Output of a DFT surrogate for materials that may not exist (not calculations).

ML-r2SCAN run on MgIr2Al (Pmma, no. 51), neutral vacancy on the aluminum sublattice, Al-rich chemical potentials finished: ΔEf = 3.94 eV